Output of a DFT surrogate for real and hypothetical materials

Crystal  Space group  Case  Method  Remark  Donor level (+1/0) above Ev [eV]
BaSr2O3  Immm  F on the O site (F_O)  ML-HSE  further charges may be stable  3.98